compound, space group, functional, permittivity at 633 nm (ε2)
MgRh3Ga2, P-3m1, ML-DFT-r2SCAN, 18